cubic Ba2Li5ReI2O7 [Fm-3m] by ML-r2SCAN with spin–orbit coupling => VB spin-splitting coefficient α 0.0000 eV Å
monoclinic Sr2(AsO4)F [C2/m] by ML-r2SCAN => mean atomic volume 15.4 Å³ per atom
orthorhombic Nd3VO7 [C2221] by ML-r2SCAN and HSE06 => longitudinal piezoelectric d constant maximised over direction 2.7 pC/N
monoclinic tantalum(V) oxide [C2/c], at 300 kelvin by ML-r2SCAN => C_V 2.55 MJ/(m³ K)